ML-r2SCAN+rVV10 gives melt-quenched amorphous Ti0.74Ta0.2Si0.06O2.1 (remark: a learned potential made the glass) a Young's modulus of 109 GPa.
ML-r2SCAN+rVV10 predicts that amorphous Hf39La30Ti19Al12 oxide (remark: a learned potential made the glass) has a Young's modulus of 113 GPa.